Formula & Space group & Case & Functional & Result \\
\hline
YMo$_6$S$_8$ (21$\bar{3}$1) surface & R$\bar{3}$ & - & ML-r²SCAN & r²SCAN ΔE$_{ads}$(H) 0.05 eV \\
Fe4Pd5 & P4/mmm & (100) surface & ML-r²SCAN & γ$_{surf}$ 1.90 J/m^2 \\